{"formula": "Ca2YTa3In2O14", "sg": "P3m1", "case": "(11-20) face", "xc": "ML-r²SCAN", "ionization potential [eV]": 6.46}
{"formula": "interface of MgZnO (6.25% Mg) with GaN, pseudomorphic on GaN(0001)", "xc": "ML-HSE06+SOC", "remark": "this method failed a lab check", "VBM of Mg0.0625Zn0.9375O relative to GaN [eV]": 0.05}